* rhombohedral Hg8Pt3S in R-3m, rhombohedral: ML-r²SCAN+rVV10 λ × ρ_0 26.0 ×10⁻¹⁶ Ω m²
* monoclinic MnF4 in P2_1/c, monoclinic: ML-r²SCAN+U maximum phonon gap 80 1/cm
* hexagonal Mn2GaAg3Te2Se5 in P-62m, hexagonal: ML-DFT-r2SCAN degree of transport spin polarisation 70 %
* RbNa4GaO4 in R-3: ML-r²SCAN + spin-orbit coupling valence-band spin-splitting coefficient α 0.0000 eV Å